According to ML-r²SCAN+U shifted to the HSE06 gap, MnB₂S₄O₁₆ [P2₁/c] has an absorption threshold for vertical transitions at α = 1 μm⁻¹ of 7.3 eV.